Ru on ZnO(10-10) | ML-r²SCAN with HSE06 band edges (remark: this method failed a lab check) | barrier height ΦBn 0.24 eV
MgCu2/diamond (110) | ML-r²SCAN with HSE06 band edges (remark: this method failed a lab check) | barrier height ΦBn 4.15 eV
VPt3/InP (100) | ML-r²SCAN with HSE06 band edges (remark: this method failed a lab check) | barrier height ΦBn 0.42 eV
Hf2Au/GaN (0001) | ML-r²SCAN with HSE06 band edges (remark: this method failed a lab check) | barrier height ΦBn 0.94 eV
TaAl3/SiGe (100) | ML-r²SCAN with HSE06 band edges (remark: this method failed a lab check) | barrier height ΦBn 0.55 eV
YPt3/SiGe (110) | ML-r²SCAN with HSE06 band edges (remark: this method failed a lab check) | barrier height ΦBn 0.78 eV
Sc5Si3 on Si(111), with segregated F | ML-r²SCAN with HSE06 band edges (remark: this method failed a lab check) | barrier height ΦBn 0.19 eV
VB2 on Ge(110) | ML-r²SCAN with HSE06 band edges (remark: this method failed a lab check) | barrier height ΦBn 0.51 eV
α-FeSi2 on ZnO(000-1) | ML-r²SCAN with HSE06 band edges (remark: this method failed a lab check) | barrier height ΦBn -0.04 eV
Ti2Ga3/α-Ga2O3 (0001) | ML-r²SCAN with HSE06 band edges (remark: this method failed a lab check) | barrier height ΦBn 0.26 eV
EuSi2/Si (100), with segregated Ag | ML-r²SCAN with HSE06 band edges (remark: this method failed a lab check) | barrier height ΦBn 0.49 eV
YAu/AlGaN2 (10-10) | ML-r²SCAN with HSE06 band edges (remark: this method failed a lab check) | barrier height ΦBn 1.77 eV